Fe3O4(100) [Fd-3m]/LaAlO3(110) [Pm-3m] interface, coincidence cell 2 by ML-r2SCAN+rVV10 with HSE06 band edges (remark: this method failed a lab check) => electron Schottky barrier 1.3 eV
P-6m2 WC(11-20) on C2/m Lu2Si2O7(010) by ML-r2SCAN+rVV10 with HSE06 band edges (remark: this method failed a lab check) => electron Schottky barrier 2.3 eV
Fd-3m TiW(110) [bcc (110)] on P63mc GaN(11-20) by ML-r2SCAN+rVV10 with HSE06 band edges (remark: this method failed a lab check) => electron Schottky barrier 0.7 eV
Er(10-10) [P63/mmc]/Y2Ti2O7(100) [Fd-3m] interface by ML-r2SCAN+rVV10 with HSE06 band edges (remark: this method failed a lab check; 4f levels left out) => electron Schottky barrier 0.4 eV
Ti2Se(110) [Pnnm]/AlP(110) [F-43m] interface by ML-r2SCAN+rVV10 with HSE06 band edges (remark: this method failed a lab check) => electron Schottky barrier 0.6 eV
Pnma Ni2Si(100) on F-43m BN(110) by ML-r2SCAN+rVV10 with HSE06 band edges (remark: this method failed a lab check) => electron Schottky barrier 3.0 eV
Fm-3m Fe3Si(110) on F-43m AlP(110) by ML-r2SCAN+rVV10 with HSE06 band edges (remark: this method failed a lab check) => electron Schottky barrier 0.5 eV
LaS(100) [Fm-3m]/YOF(0001) [R-3m] interface by ML-r2SCAN+rVV10 with HSE06 band edges (remark: this method failed a lab check) => electron Schottky barrier 0.8 eV
FePt(001) [P4/mmm]/ZnGa2O4(111) [Fd-3m] interface, coincidence cell 2 by ML-r2SCAN+rVV10 with HSE06 band edges (remark: this method failed a lab check) => electron Schottky barrier 0.4 eV
Ag(111) [Fm-3m]/CsAgO(101) [I4/m] interface by ML-r2SCAN+rVV10 with HSE06 band edges (remark: this method failed a lab check) => electron Schottky barrier 0.9 eV
PrPt2(100) [Fd-3m]/BaMgF4(010) [Cmc21] interface by ML-r2SCAN+rVV10 with HSE06 band edges (remark: this method failed a lab check; 4f levels left out) => electron Schottky barrier 2.1 eV
CoSi2(110) [Fm-3m]/CuInO2(01-12) [R-3m] interface by ML-r2SCAN+rVV10 with HSE06 band edges (remark: this method failed a lab check) => electron Schottky barrier 0.4 eV
PtSn(10-10) [P63/mmc]/CdTe(100) [F-43m] interface by ML-r2SCAN+rVV10 with HSE06 band edges (remark: this method failed a lab check) => electron Schottky barrier 0.5 eV
Bi4Se3(0001) [R-3m]/SrMnO3(100) [Pm-3m] interface by ML-r2SCAN+rVV10 with HSE06 band edges (remark: this method failed a lab check) => electron Schottky barrier 0.2 eV
Ti5Si3(10-10) [P63/mcm]/MgCN2(11-20) [R-3m] interface by ML-r2SCAN+rVV10 with HSE06 band edges (remark: this method failed a lab check) => electron Schottky barrier 1.5 eV
Au(100) [Fm-3m]/TiCoSb(110) [F-43m] interface by ML-r2SCAN+rVV10 with HSE06 band edges (remark: this method failed a lab check) => electron Schottky barrier 0.7 eV